Surrogate-model predictions

{"formula": "polar orthorhombic hafnium dioxide", "case": "Be–vacancy pair moving on the Hf sublattice, -6 charge state", "xc": "surrogate HSE06 hybrid DFT", "migration barrier [eV]": 2.06}
{"formula": "alpha-Al2O3", "sg": "R-3c", "case": "Ga on Al's site next to Na on Al's site", "xc": "ML-HSE06 hybrid DFT", "remark": "shallow levels aren't counted", "transition level above valence band (+1/0) [eV]": 0.7}
{"formula": "4H-silicon carbide", "case": "Al_Si-Al_Si associate", "xc": "ML-estimated HSE06 hybrid DFT", "binding energy (positive if they attract) (Al_Si(-1) + Al_Si(-1) → Al_Si–Al_Si(-2)) [eV]": -0.52}
{"formula": "monoclinic ZrO2", "sg": "P21/c", "case": "Si on O's site next to Ta on Zr's site", "xc": "estimated HSE06 hybrid DFT", "remark": "shallow levels aren't counted", "transition level below conduction band (+5/+3) [eV]": 2.64}
{"formula": "wurtzite gallium(III) nitride", "sg": "P6_3mc, no. 186", "case": "Cd_Ga-Cl_N associate", "xc": "ML-HSE06 hybrid DFT", "binding energy (positive if they attract) (Cd_Ga(-1) + Cl_N(+2) → Cd_Ga–Cl_N(+1)) [eV]": 1.36}